Surrogate-model predictions

Calculations on P21/m TaS3(10-1) on R-3 Pd20Te7(11-20) with surrogate r2SCAN+rVV10 yield a work per unit area to separate the interface into two free surfaces of 0.7 J m-2.

Calculations on Imm2 Cu2GeTe3(010) on Fm-3m TaN(100) with surrogate r2SCAN+rVV10 yield a work per unit area to separate the interface into two free surfaces of 0.9 J m-2.

Calculations on Ta5B6 (010) [Cmmm] covered by Be (10-10) [P6_3/mmc] with surrogate r2SCAN+rVV10 yield a work per unit area to separate the interface into two free surfaces of 4.6 J m-2.

With surrogate r2SCAN+rVV10, we obtain for Rb2PtC2 (10-10) [P-3m1] covered by CaO (100) [Fm-3m] a work per unit area to separate the interface into two free surfaces of 0.2 J m-2.

With surrogate r2SCAN+rVV10, we obtain for YSi2 (11-20) [P6/mmm] covered by NiAs (10-11) [P6_3/mmc] a work per unit area to separate the interface into two free surfaces of 2.1 J m-2.

With surrogate r2SCAN+rVV10, we obtain for TbHg (100) [Pm-3m] covered by Fe (110) [Im-3m] a work per unit area to separate the interface into two free surfaces of 3.3 J m-2.

Calculations on KNdTe2 (0001) [R-3m] covered by HoRh (110) [Pm-3m] with surrogate r2SCAN+rVV10 (remark: this method failed a lab check: work of separation) yield a work per unit area to separate the interface into two free surfaces of 0.3 J m-2.

Calculations on Cmcm NiB(110) on R32 Ni3S2(10-11) with surrogate r2SCAN+rVV10 yield a work per unit area to separate the interface into two free surfaces of 2.6 J m-2.

With surrogate r2SCAN+rVV10, we obtain for the Cu3Au (111)/WO2 (100) interface (remark: this method has passed no lab check, and failed one on pairs that react) a reversible work per unit area to separate the interface into two free surfaces of 1.5 J m-2.

Calculations on Nb3Au (100) [Pm-3n] covered by Ac (100) [Fm-3m] with surrogate r2SCAN+rVV10 yield a work per unit area to separate the interface into two free surfaces of 2.7 J m-2.

With surrogate r2SCAN+rVV10, we obtain for Bi2MgO6 (110) [P4_2/mnm] covered by LaOF (100) [P4/nmm] a work per unit area to separate the interface into two free surfaces of 1.3 J m-2.

Calculations on CuInS2 (101) [I-42d] covered by NaRhO2 (0001) [R-3m] with surrogate r2SCAN+rVV10 yield a work per unit area to separate the interface into two free surfaces of 0.8 J m-2.